Estimates for ideal, clean interfaces

Fm-3m AgBr(100) on Pm-3m Ca3PN(100) was studied in ML-r2SCAN+rVV10, where its ideal work of separation (W_sep) equals 1.49 J m-2.

Within ML-r2SCAN+rVV10, CaPdF6(01-12) [R-3] with a ScAlN2(010) [Pmc2_1] [wurtzite (10-10)] overlayer is found to have an ideal work of separation (W_sep) of 2.5 J m-2.

Within ML-r2SCAN+rVV10, BiVO4(010) [Pbcn] with a KO(111) [Cmce] overlayer is found to have an ideal work of separation (W_sep) of 0.47 J m-2.

Within ML-r2SCAN+rVV10, Fm-3m Fe3Al(111) on R-3m Sb2Te2Se(0001) (remark: this method failed a lab check: work of separation) is found to have an ideal work of separation (W_sep) of 1.6 J m-2.